Approximate values from a learned model for known or invented materials (not first-principles results)

ML-RPBE run on (11-22)-oriented hexagonal Zr5Pb3S surface (space group #193) finished: adsorption energy of CO by RPBE = -2.21 eV
an ML model of the study of adsorption in HSE06+D4 (starting from r²SCAN+rVV10's structures) run on (001)-oriented orthorhombic HfGeTe3 surface (space group #62) finished: adsorption energy of CO by HSE06+D4 = -0.20 eV
ML-RPBE run on (011)-oriented orthorhombic Ca3Mg4Zn4 surface (space group #71) finished: adsorption energy of OH by RPBE = -1.70 eV
ML-RPBE run on W4Ge3 (space group P63/mmc), (0001) surface finished: adsorption energy of N by RPBE = -0.98 eV
ML-DFT (r2SCAN) run on (110)-oriented orthorhombic Hf surface (space group #63) finished: adsorption energy of S by r2SCAN = -3.63 eV
ML-DFT (r2SCAN) run on (112)-oriented tetragonal BiSnO surface (space group #129) finished: adsorption energy of H by r2SCAN = -0.09 eV
an ML model of the study of adsorption in HSE06+D4 (starting from r²SCAN's structures) run on (001)-oriented tetragonal Y2ScZr surface (space group #99) finished: adsorption energy of H by HSE06+D4 = -1.05 eV
ML-RPBE run on (001)-oriented orthorhombic Fe7Cu6P3 surface (space group #62) finished: adsorption energy of CH3 by RPBE = 0.73 eV
an ML model of the study of adsorption in HSE06+D4 (starting from r²SCAN's structures) run on (201)-oriented tetragonal U5In5Pd12Pt18 surface (space group #123) finished: adsorption energy of S by HSE06+D4 = -2.15 eV
an ML model of the study of adsorption in HSE06 (starting from r²SCAN's structures) run on (0001)-oriented hexagonal Ti2Al3Se4 surface (space group #194) finished: adsorption energy of OH by HSE06 = -0.31 eV
an ML model of the study of adsorption in HSE06 (starting from r²SCAN's structures) run on ThTiAs (space group I4/mmm), (001) surface finished: adsorption energy of Cl by HSE06 = -2.63 eV
ML-RPBE run on Ti5Te4 (space group P2/c), (111) surface finished: adsorption energy of S by RPBE = -2.08 eV
ML-RPBE run on (210)-oriented tetragonal Mg2NbN3 surface (space group #131) finished: adsorption energy of H by RPBE = -0.44 eV
ML-DFT (r2SCAN) run on (110)-oriented cubic Zr3Al2C surface (space group #213) finished: adsorption energy of O by r2SCAN = -3.01 eV
an ML model of the study of adsorption in HSE06+D4 (starting from r²SCAN's structures) run on (10-11)-oriented hexagonal YNi3AlB surface (space group #191) finished: adsorption energy of O by HSE06+D4 = -2.02 eV
an ML model of the study of adsorption in HSE06 (starting from r²SCAN's structures) run on (0001)-oriented rhombohedral Yb3SeO6 surface (space group #148) finished: adsorption energy of H by HSE06 = -1.09 eV